Values estimated by a neural network for materials that may not exist

[ML-DFT-r2SCAN] Sc2NiAu in Pmc21: Re ε_r at 633 nm wavelength = -2
[ML-DFT-r2SCAN] Ba2Pt3Sn4Ge in P-4m2: Re ε_r at 633 nm wavelength = -6
[ML-DFT-r2SCAN] MgAl10Cu2Pd15Au in Cmce: Re ε_r at 633 nm wavelength = -7
[ML-r2SCAN+rVV10] ZrTi2Se6 in C2/m: Re ε_r at 633 nm wavelength = 1
[ML-DFT-r2SCAN] Mg6Ga2Al in Immm: Re ε_r at 633 nm wavelength = -24
[ML-DFT-r2SCAN] Pt7AuGe2Sb2 in I4/mmm: Re ε_r at 633 nm wavelength = -9
[ML-DFT-r2SCAN] Pt2Ag3 in P63/mmc: Re ε_r at 633 nm wavelength = -9
[ML-DFT-r2SCAN] Sr5Sc5Ta2 in C2/m: Re ε_r at 633 nm wavelength = -3
[ML-DFT-r2SCAN] Sc3PdGe3 in C2/m: Re ε_r at 633 nm wavelength = 5
[ML-DFT-r2SCAN] CaBi in P213: Re ε_r at 633 nm wavelength = 5
[ML-DFT-r2SCAN] BaPd3Ag2 in P6/mmm: Re ε_r at 633 nm wavelength = -1
[ML-DFT-r2SCAN] Pt3Bi2Sn in Cmcm: Re ε_r at 633 nm wavelength = -14
[ML-DFT-r2SCAN] ZrMnFeAl5 in P-6c2: Re ε_r at 633 nm wavelength = 2
[ML-DFT-r2SCAN] Ti4GeInSe2 in P-6m2: Re ε_r at 633 nm wavelength = 3
[ML-DFT-r2SCAN] Ru2AgSc9 in P4/mmm: Re ε_r at 633 nm wavelength = 1
[ML-r2SCAN+rVV10] CaAu2SnBi in P21/m: Re ε_r at 633 nm wavelength = -3